# Output of a DFT surrogate

In1 Sc1 Se4 Zn1 [Pbcm, no. 57] | ML-r²SCAN+rVV10 | formation energy: -1.15 eV/atom
Al6 Ba1 N9 Sc12 [P2$_{1}$/c, no. 14] | ML-r2SCAN meta-GGA | formation energy: -1.49 eV/atom